Read every value below as a machine-learned estimate of what the stated method would give, not as a calculation or measurement. Some random noise has been added.

[surrogate r2SCAN] The segregation energy (energy change on moving the dopant from inside the semiconductor to its most stable interface site) for the YPt2/Si(110) heterointerface hosting Be substituting for Si (remark: an idealized interface) is -1.68 eV.
According to surrogate r2SCAN, the work of adhesion (energy per area to part the interface into relaxed surfaces, leaving the impurity where the energy is lower) for the Na(110)/LaAlO3(11-20) (rhombohedral perovskite structure) interface with Cl impurities at 1.2e15 cm⁻² (remark: not checked against measurements) equals 0.8 J/m².
Turning to Re at a site normally held by Mo with the Ta-on-Mo substitution as its nearest neighbour in bulk 2H-MoS2, the surrogate HSE06 pair binding energy (neutral charge states, negative if unbound) amounts to 0.2 eV.
Using surrogate HSE06, we find that the pair binding energy (neutral charge states, negative if unbound) for the nearest-neighbour pair of an interstitial Sc atom and As substituting for Si in silicon is about 0.5 eV.
Here the neutral-state binding energy for a single Co interstitial in the first coordination shell of Sb at a site normally held by Al in LaAlO3 is given by surrogate HSE06 as 0.30 eV.
We consider a single O interstitial at the interface that Si(001) forms with amorphous Nb2O5 (remark: an idealized interface; a learned potential made the glass), for which the surrogate r2SCAN segregation energy (minimum dopant energy over interface sites minus its energy within the semiconductor) is about -1.1 eV.
Checked the surrogate HSE06 pair dissociation energy (energy needed to split the neutral pair into isolated neutral defects) for a complex of substitutional Na on the Si site and an interstitial vanadium atom at nearest-neighbour separation in silicon and got 3.0 eV.
Entry for interstitial Al at the interface between YRh2 (relaxed from COD 1537870) and Si(001) (remark: an idealized interface): surrogate r2SCAN dopant segregation energy (positive if the dopant prefers the semiconductor interior to every interface site) = -3.2 eV.
When substitutional Se on the Si site at an interface site in the EuSi2/Si(001) stack (remark: an idealized interface) is treated with surrogate r2SCAN, the interface segregation energy is -4.6 eV.
This section concerns the Mg-on-Si substitution where ZrNi3 (relaxed from COD 1523228) meets Si(001) (remark: an idealized interface), whose best-site segregation energy in surrogate r2SCAN is about -2.63 eV.
Evaluating the segregation energy (minimum dopant energy over interface sites minus its energy within the semiconductor) for an extra Pt atom between lattice sites at the NbGe2/Si(001) interface (remark: an idealized interface) with surrogate r2SCAN gives about -1.9 eV.
Based on surrogate HSE06, the binding energy (neutral pair relative to its separate neutral parts, positive if bound) for a defect pair in SiGe (F-43m) with the Br_Si substitutional defect next to F occupying one Si site is estimated at 2.13 eV.
The surrogate HSE06 functional places the total binding energy (neutral cluster relative to all its separate neutral parts, positive if bound) for a cluster of one Zn and three In substituted next to a vacancy in germanium at about 3.92 eV.
What does surrogate HSE06 give for the pairing energy (isolated neutral defects minus neutral pair, positive if bound) of substitutional Ag on the Ge site in the first coordination shell of substitutional Cu in Ge? about 0.93 eV.
Surrogate r2SCAN relaxed adhesion energy (work per area to split the interface, minimized over which surface keeps the impurity) for the Mo(110)/ZrO2(101) (tetragonal zirconia structure) stack with 11.7 atoms/nm² of S between the layers (remark: not checked against measurements): 0.14 J/m2.
